Neural-network predictions for real and hypothetical materials (not first-principles results).

Task: estimate the ML-r2SCAN shifted to the HSE06 gap result for Co2 In1 Nb2 Sb1 (I$\bar{4}$2d).
Answer: n$_{c}$(589 nm) 6.5

Task: estimate the ML-r2SCAN+rVV10 result for C$_{6}$H$_{6}$HgN$_{8}$O$_{4}$ (C2/c).
Answer: stiffness matrix element C$_{13}$ 18 GPa

Task: estimate the ML-r2SCAN result for Al2 Ca1 La1 Pt2 (P$\bar{3}$m1).
Answer: reflectance at 633 nm 60 %

Task: estimate the ML-r2SCAN result for Al1 Ga1 Ir1 O1 Ru3 (Cmcm).
Answer: absorptive part of the interband relative permittivity at 1.5 eV 25

Q: What does ML-r2SCAN + spin-orbit coupling give for C$_{12}$H$_{6}$Ga$_{4}$O$_{2}$S$_{2}$ (P2$_{1}$/c)?
A: The VB spin-splitting coefficient α is 0.000 eV Å.

Q: What does ML-r2SCAN give for V2RhSi (Amm2)?
A: The stiffness matrix element C$_{12}$ is 153 GPa.

Q: What does ML-r2SCAN give for Au1 Cr1 Zn6 (P$\bar{1}$)?
A: The atomisation energy per atom is 2.0 eV per atom.

Task: estimate the ML-r2SCAN shifted to the HSE06 gap + spin-orbit coupling result for Bi3 S6 Sb1 (Cmc2$_{1}$).
Answer: n$_{c}$(589 nm) 4.4